# Surrogate-model predictions for real and hypothetical materials

At the ML-r²SCAN with HSE06 band edges level, VRh3 on top of H-terminated diamond(111) (remark: this method failed a lab check) shows an electron barrier of 4.45 eV.
At the ML-DFT-r2SCAN level, orthorhombic AuBi2Pd2 [Immm, no. 71] shows an estimated band gap of 0.00 eV.